Properties predicted by machine learning for possibly hypothetical materials.

With ML-r2SCAN+rVV10 with HSE06 band edges, we obtain for Ca (001) in contact with orthorhombic perovskite-structured LaScO3 (010) an electron injection barrier of 1.53 eV. Calculations on Ag8PdGa7O16 (space group C2/m) with ML-HSE yield a predicted bandgap energy of 1.48 eV.